Estimates, from a fitted model

For each compound: ML-estimated band-gap energy [eV]; ML-estimated thermal conductivity [W/(cm K)]; ML-estimated electronic dielectric constant; ML-estimated polycrystalline shear modulus [gigapascals]
GeS₁.₈₅O₀.₁₅: 3.33, 0.0241, 4.9, 14.9
Al₂O₇Se₂: 5.40, 0.0315, 3.2, 35.8
Cu₅O₄PrW: 1.45, 0.0137, 7.5, 40.8
InPSe₂Te: 1.41, 0.0089, 10, 12.1
Br₂I₄K₂Sn: 1.66, 0.00430, 4.0, 5.3
AsIS₄Sn₃ (P6₃mc, no. 186): 1.71, 0.0080, 8, 14.3
Fd-3m Na2Ca0.7Ba0.3Sn3S8: 2.07, 0.0110, 5.3, 18.5
LiScF₀.₄Te₁.₆ (R3̄m, no. 166): 1.19, 0.0153, 7.7, 25.4
Ni₀.₉₉Mn₀.₀₁I₂O₆: 3.52, 0.0198, 4.0, 22.4
S₇Si₂Y₂: 3.24, 0.0190, 5.3, 24.4
Bi₆Cu₃Mo₅O₃₀Zn₃: 2.14, 0.0145, 4.7, 31.6
LiCa4Ga5Se12: 2.74, 0.0103, 5.7, 19.0
La0.92Dy0.08BiSe2O: 0.72, 0.0131, 16, 26.9
CaLa2O4: 5.19, 0.0235, 4.2, 53
Hf₀.₉₉Fe₀.₀₁S₂: 2.01, 0.074, 7.1, 27.2
CdCsErSe₃: 2.53, 0.0083, 5.2, 15.1